Predictions of a model fitted to DFT.

Pd$_{3}$Al deposited on a-HfSiO$_{4}$
functional: ML-DFT (r2SCAN)
remark: a learned potential made the glass
ideal work of separation with unrelaxed surfaces: 0.7 J/m²

Ti$_{3}$Pt deposited on a-HfO$_{2}$
functional: ML-DFT (r2SCAN)
remark: a learned potential made the glass
ideal work of separation with unrelaxed surfaces: 3.7 J/m²

Ba$_{3}$Ag deposited on a-SiO$_{2}$
functional: ML-DFT (r2SCAN)
remark: a learned potential made the glass
ideal work of separation with unrelaxed surfaces: 2.7 J/m²

Sb$_{3}$Mo deposited on a-HfO$_{2}$, interfacial oxygen 2 nm⁻²
functional: ML-DFT (r2SCAN)
remark: a learned potential made the glass
ideal work of separation with unrelaxed surfaces: 1.2 J/m²

W3Sb on amorphous HfO2
functional: ML-DFT (r2SCAN)
remark: a learned potential made the glass
ideal work of separation with unrelaxed surfaces: 0.5 J/m²

Al$_{3}$Hf deposited on a-SiO$_{2}$
functional: ML-DFT (r2SCAN)
remark: a learned potential made the glass
ideal work of separation with unrelaxed surfaces: 0.8 J/m²

Zr$_{3}$Pb deposited on a-ZrO$_{2}$
functional: ML-DFT (r2SCAN)
remark: a learned potential made the glass
ideal work of separation with unrelaxed surfaces: 2.9 J/m²

crystalline BeW deposited on a-HfO$_{2}$, interfacial oxygen 2 nm⁻²
functional: ML-DFT (r2SCAN)
remark: a learned potential made the glass
ideal work of separation with unrelaxed surfaces: 3.1 J/m²